Approximate values from a learned model for possibly hypothetical materials (not simulated directly)

* GaSe (R3m), arsenic atom occupying a selenium lattice site: ML-HSE (remark: further charges may be stable) (1−/0) charge transition level above the VBM 0.07 eV
* In3SbS4 (Pmn21), sulfur vacancy: ML-HSE (remark: further charges may be stable) (1−/0) charge transition level above the VBM 1.29 eV
* CaFe2O4-type CaCo2O4, chlorine atom occupying an oxygen lattice site: ML-HSE (remark: further charges may be stable) (1−/0) charge transition level above the VBM 3.22 eV
* SrB2O4 (Pbcn), oxygen vacancy: ML-DD-RSH-CAM (remark: further charges may be stable) (1−/0) charge transition level above the VBM 8.60 eV